Estimated by a model fitted to DFT

Calculations on migration of the cobalt interstitial in 4H-SiC (neutral) with ML-r²SCAN yield a migration barrier of 1.55 eV. Calculations on migration of the tin interstitial in monoclinic ZrO2 (+2 charge state) with estimated r²SCAN yield a migration barrier of 2.47 eV. Calculations on migration of the chromium interstitial in β-Ga2O3 (neutral) with ML-estimated r²SCAN yield a migration barrier of 0.33 eV. Calculations on Sr migration by the vacancy mechanism in Al2O3 [R-3c] (corundum, on Al's site, paired with a vacancy of Al, charge -4) with ML-estimated r²SCAN yield a migration barrier of 2.68 eV. Calculations on migration of the indium interstitial in polar orthorhombic HfO2 (+1 charge state) with ML-estimated r²SCAN yield a migration barrier of 1.76 eV. With surrogate r²SCAN, we obtain for migration of the tin interstitial in zircon-type ZrSiO4 (neutral) a migration barrier of 0.42 eV. Calculations on migration of the chromium interstitial in orthorhombic YF3 (+3 charge state) with ML-estimated HSE06 yield a migration barrier of 1.91 eV. Calculations on silicon-vacancy-assisted migration of silicon-site ruthenium in orthorhombic NiSi with ML-predicted r²SCAN yield a migration barrier of 1.82 eV.